## SnO monolayer contacted by ZrSiS
ML-r2SCAN+rVV10 results
unrelaxed work of separation: 0.3 J/m²

## orthorhombic Ag2CdSiS4 (space group I222)
ML-r2SCAN results
electronic permittivity: 5.9

## orthorhombic Ni29Zn4Sc2Sr4O40 (space group Pmm2), point defect v_O^×, O-rich
ML-r2SCAN results
defect formation energy: 3.6 eV

## amorphous As24Ga21Te55
an ML model of a learned potential results
density: 5.2 g/cm³